Li2NaGaF6 in Fm-3m, (111) surface; ML-r2SCAN meta-GGA; valence band maximum below the vacuum level: 7.92 eV